Task: estimate the ML-r2SCAN+rVV10 with HSE06 band edges result for the TiIr3(110)/Ba2ZrO4(001) interface (remark: this method failed a lab check).
Answer: electron Schottky barrier 0.88 eV

Q: What does ML-r2SCAN+rVV10 with HSE06 band edges give for the HfTe2(0001)/Ba3SiO5(001) interface (remark: this method failed a lab check)?
A: The electron Schottky barrier is 4.07 eV.

Q: What does ML-r2SCAN+rVV10 with HSE06 band edges give for C2/m CuAl(11-2) on C2/m Sc2Si2O7(110) (remark: this method failed a lab check)?
A: The electron Schottky barrier is 1.29 eV.

Q: What does ML-r2SCAN+rVV10 with HSE06 band edges give for the TaO2(100)/MnTe(10-10) interface (remark: this method failed a lab check)?
A: The electron Schottky barrier is 0.51 eV.

Task: estimate the ML-r2SCAN+rVV10 with HSE06 band edges result for Fd-3m TiW(110) [bcc (110)] on R-3m B(11-20), fit 2 (remark: this method failed a lab check).
Answer: electron Schottky barrier 1.63 eV

Task: estimate the ML-r2SCAN+rVV10 with HSE06 band edges result for Fm-3m Pt(100) on Cmc21 HfGeTe4(010) (remark: this method failed a lab check).
Answer: electron Schottky barrier 0.41 eV

Q: What does ML-r2SCAN+rVV10 with HSE06 band edges give for P63/mmc Ti2AlN(0001) on I4/mmm Sr4As2O(101), fit 3 (remark: this method failed a lab check)?
A: The electron Schottky barrier is -0.02 eV.

Q: What does ML-r2SCAN+rVV10 with HSE06 band edges give for Fm-3m Pt(100) on P63/mmc InSe(0001) (remark: this method failed a lab check)?
A: The electron Schottky barrier is 0.24 eV.

Q: What does ML-r2SCAN+rVV10 with HSE06 band edges give for the W2C(010)/TiCoSb(110) interface (remark: this method failed a lab check)?
A: The electron Schottky barrier is 0.59 eV.

Task: estimate the ML-r2SCAN+rVV10 with HSE06 band edges result for the WC(10-10)/KF(100) interface (remark: this method failed a lab check).
Answer: electron Schottky barrier 5.41 eV

Task: estimate the ML-r2SCAN+rVV10 with HSE06 band edges result for the Au(100)/YNiSb(110) interface (remark: this method failed a lab check).
Answer: electron Schottky barrier 0.22 eV

Q: What does ML-r2SCAN+rVV10 with HSE06 band edges give for the WB(001)/AgCl(100) interface (remark: this method failed a lab check)?
A: The electron Schottky barrier is 0.89 eV.

Q: What does ML-r2SCAN+rVV10 with HSE06 band edges give for P63/mmc Ho(10-10) on Fm-3m Li3Sb(110), fit 2 (remark: this method failed a lab check; 4f levels left out)?
A: The electron Schottky barrier is 0.20 eV.

Task: estimate the ML-r2SCAN+rVV10 with HSE06 band edges result for the Ti2AlC(0001)/MgAl2O4(110) interface (remark: this method failed a lab check).
Answer: electron Schottky barrier 2.57 eV

Q: What does ML-r2SCAN+rVV10 with HSE06 band edges give for the body-centered cubic W(110)/FeGa3(111) interface (remark: this method failed a lab check)?
A: The electron Schottky barrier is 0.33 eV.

Q: What does ML-r2SCAN+rVV10 with HSE06 band edges give for the Al(100)/SrTiO3(100) interface, lattice match 4 (remark: this method failed a lab check)?
A: The electron Schottky barrier is 0.20 eV.